Estimates from a network trained on simulations for known or invented materials (not first-principles results):

monolayer GeSe on W(110) by ML-r2SCAN+rVV10 with HSE06 band edges (remark: this method failed a lab check) => n-type Schottky barrier height 0.96 eV
SnS2 monolayer supported on Ag(110) by ML-r2SCAN+rVV10 with HSE06 band edges (remark: this method failed a lab check) => n-type Schottky barrier height 0.14 eV
PtS2 monolayer supported on WSi2(110) by ML-r2SCAN+rVV10 with HSE06 band edges (remark: this method failed a lab check) => n-type Schottky barrier height 1.09 eV
MoSSe monolayer (Se side down) supported on Au(110) by ML-r2SCAN+rVV10 with HSE06 band edges (remark: this method failed a lab check) => n-type Schottky barrier height 0.74 eV
PdSe2 monolayer supported on Ta2Se by ML-r2SCAN+rVV10 with HSE06 band edges (remark: this method failed a lab check) => n-type Schottky barrier height 0.60 eV
monolayer ZrS3 on TaN(100) by ML-r2SCAN+rVV10 with HSE06 band edges (remark: this method failed a lab check) => n-type Schottky barrier height 0.06 eV
PtSe2 monolayer supported on Rh(111) by ML-r2SCAN+rVV10 with HSE06 band edges (remark: this method failed a lab check) => n-type Schottky barrier height 1.17 eV
phosphorene monolayer supported on Pt(110) by ML-r2SCAN+rVV10 with HSE06 band edges (remark: this method failed a lab check) => n-type Schottky barrier height 0.42 eV
GaS monolayer supported on ZrSiTe by ML-r2SCAN+rVV10 with HSE06 band edges (remark: this method failed a lab check) => n-type Schottky barrier height 1.33 eV
monolayer WSi2N4 on TaC(100) by ML-r2SCAN+rVV10 with HSE06 band edges (remark: this method failed a lab check) => n-type Schottky barrier height 0.39 eV
monolayer α-In2Se3 (tetrahedral In down) on VS2 by ML-r2SCAN+rVV10 with HSE06 band edges (remark: this method failed a lab check) => n-type Schottky barrier height 1.28 eV
InSe monolayer supported on Os(10-10) by ML-r2SCAN+rVV10 with HSE06 band edges (remark: this method failed a lab check) => n-type Schottky barrier height 1.02 eV
MoS2 monolayer supported on IrTe2 by ML-r2SCAN+rVV10 with HSE06 band edges (remark: this method failed a lab check) => n-type Schottky barrier height 0.79 eV
Bi2Te3 monolayer supported on Ti(10-10) by ML-r2SCAN+rVV10 with HSE06 band edges (remark: this method failed a lab check) => n-type Schottky barrier height -0.55 eV
SnSe monolayer supported on Al(111) by ML-r2SCAN+rVV10 with HSE06 band edges (remark: this method failed a lab check) => n-type Schottky barrier height 0.62 eV
Sb2Te3 monolayer supported on Pt3Sn(111) by ML-r2SCAN+rVV10 with HSE06 band edges (remark: this method failed a lab check) => n-type Schottky barrier height -0.02 eV